Machine-learning estimates for materials that may not exist (not first-principles results)

TaRh3 (Pmmn) / ML-r2SCAN / reflectance (dip in reflectance) 55.0 %